Output of a DFT surrogate (not calculations)

At the ML-r²SCAN+rVV10 level, Pm-3m ScRh3(110) on I-42d ZnGeAs2(110) (remark: this method failed a lab check) shows a work of separation W_sep of 3.34 J/m^2.